Estimates, from a fitted model

# ML-estimated band gap E_g [electronvolts]; ML-estimated formation enthalpy [eV/atom]
BiSb0.25Al0.75TeSe2: 0.70 -0.51
Na2Be0.96Cu0.04B2O5: 3.8 -2.6
Be3P0.6N1.4: 2.2 -0.9
PPdS0.19O0.81: 1.6 -1.0
Cu2AsO4: 2.6 -1.1
RbMg0.8Zn0.2As: 1.2 -0.74
Cs5BiP4S12: 2.4 -0.9
Li3NbS4: 3.1 -1.3